Predictions of a model fitted to DFT (not simulated directly).

We ran ML-DFT (r2SCAN) on YSn₂Ge (I4̄m2) and found that its B0 is 65 GPa.

We ran ML-HSE06 + SOC on an In₀.₆₈₇₅Al₀.₀₆₂₅Ga₀.₂₅As/MgSe heterostructure, strained to InP (001) (remark: this method failed a lab check) and found that its conduction-band offset (second layer minus the first layer) is 1.05 eV.

When C6H8N2O2Zn (P-1) is calculated with ML-hybrid DFT (HSE06), the predicted Eg is 4.96 eV.

We ran ML-DFT (r2SCAN) on ZnSbO₂Br (P2₁/m) (300 K) and found that its lattice thermal conductivity κ_pure of isotopically pure material is 2.24 W/m·K.

When amorphous Hf61Sn39 oxide is calculated with ML-r2SCAN+rVV10 (remark: a learned potential made the glass), the per-atom formation energy is -2.93 eV per atom.

When a (120) slab of Zr₄NbC₄ (I4/m) is calculated with ML-DFT (r2SCAN), the work function φ is 3.28 eV.

When Fm-3m VH2(110) on Fm-3m PbSe(110) is calculated with ML-r2SCAN+rVV10 (remark: this method failed a lab check), the work per unit area to separate the interface into two free surfaces is 1.19 J m-2.

We ran ML-hybrid DFT (HSE06) on a (110) slab of K₂TaPN₄ (I4̄) (from the bulk band edges) and found that its valence band maximum below the vacuum level is 4.31 eV.

We ran ML-DFT (r2SCAN) on a dilute Cr solute in Ni (nickel) (Pm3̄n) and found that its solution energy referenced to the solute's elemental chemical potential is 0.07 eV.

We ran ML-r2SCAN, over all directions on ordered Mg₀.₅Cd₀.₅O (P4̄m2) and found that its conduction-band effective mass is 0.257 m_e.

We ran ML-DFT (r2SCAN) on Ti3Pd on amorphous ZrO2 (remark: a learned potential made the glass) and found that its rigid work of separation is 4.09 J m-2.

We ran ML-r2SCAN+rVV10 on a Mo(110) coating on WSi-terminated W₅Si₃(110) (remark: this method failed a lab check) and found that its reversible work per unit area to separate the interface into two free surfaces is 5.05 J m-2.

When LuAG (lutetium aluminium garnet) is calculated with ML-DFT (r2SCAN), the B0 is 194 GPa.

We ran ML-HSE06 + SOC on Si0.28125Ge0.71875/Si0.625Ge0.375 on Ge(001) (remark: this method failed a lab check) and found that its conduction-band offset (second layer minus the first layer) is -0.35 eV.

We ran ML-DFT (r2SCAN) on Ru in Ir at 900 K and found that its free energy change per solute atom on segregation from the bulk to grain boundaries is -0.06 eV.

We ran ML-DFT (r2SCAN) on a solid solution of tin in molybdenum at a temperature of 800 K and found that its free energy change per solute atom on segregation from the bulk to grain boundaries is -0.89 eV.

When Li₂S(111) [Fm3̄m] deposited on Ba₂ZnN₂(101) [I4/mmm], coincidence cell 2 is calculated with ML-r2SCAN+rVV10 (remark: this method failed a lab check), the work per unit area to separate the interface into two free surfaces is 0.82 J m-2.

We ran ML-r2SCAN+rVV10 on a (101̄3) slab of Zn₂GeS₄ (P6/mmm) and found that its surface formation energy is 0.37 J m-2.

When ordered Cs₀.₅K₀.₅TmTe₂ (P4₁22) is calculated with ML-r2SCAN+rVV10, the conduction-band effective mass is 0.46 m_e.

We ran ML-r2SCAN+rVV10 on amorphous 55HfO₂·32SiO₂·13BaO (remark: a learned potential made the glass) and found that its per-atom formation energy is -3.45 eV per atom.

When HfRu₄Ge₃ (I4/mcm) is calculated with ML-DFT (r2SCAN), the G is 89 GPa.

When amorphous 32.4B₂O₃·52.9GeO₂·14.7Nb₂O₅ is calculated with ML-r2SCAN with HSE06's shift (remark: a learned potential made the glass; this method failed a lab check), the predicted Tauc-plot optical bandgap is 4.91 eV.

When KRhF5 (Imma) is calculated with ML-hybrid DFT (HSE06), the predicted Eg is 2.38 eV.

When MgTiGeO₅ (R3m) is calculated with ML-PBE0, the predicted Eg is 5.43 eV.

We ran ML-HSE06 + SOC on an Al₀.₈₇₅Ga₀.₁₂₅P₀.₆₈₇₅Sb₀.₃₁₂₅/In₀.₅₆₂₅Al₀.₀₆₂₅Ga₀.₃₇₅P heterostructure, strained to GaAs (001) (remark: this method failed a lab check) and found that its conduction-band offset (second layer minus the first layer) is 0.11 eV.

When amorphous Sb42Ge32Se26 is calculated with ML-r2SCAN with HSE06's shift (remark: a learned potential made the glass; this method failed a lab check), the predicted Tauc-plot optical bandgap is 0.28 eV.

When Ag4GeSb4Te3S4 (P2/m) is calculated with ML-DFT (r2SCAN), the electronic contribution to the dielectric constant from r2SCAN is 24.7.

When an In₀.₃₇₅Al₀.₆₂₅As/In₀.₂₅Al₀.₇₅As heterostructure, strained to GaSb (001) is calculated with ML-HSE06 + SOC (remark: this method failed a lab check), the conduction-band offset (second layer minus the first layer) is 0.14 eV.

When KSc2NbSe6 (R-3) is calculated with ML-PBE0, the predicted Eg is 1.70 eV.

We ran ML-DFT (r2SCAN) on Mn₃As₂ (I4̄) and found that its G is 28.9 GPa.

We ran ML-DFT (r2SCAN) on ScZn₂NbN₄ (Pmn2₁) and found that its average LTC at room temperature excluding isotope scattering, from r2SCAN Boltzmann transport calculations is 20.1 W/m·K.

We ran an ML model of the study of a defect (r2SCAN, against HSE06's band edges) on beryllium at an interstitial site in ZnTa₂O₆ (zinc tantalate) (P3̄) (remark: further charges may be stable) and found that its defect formation energy for a midgap Fermi level, minimized over the allowed atomic chemical potentials is -1.23 eV.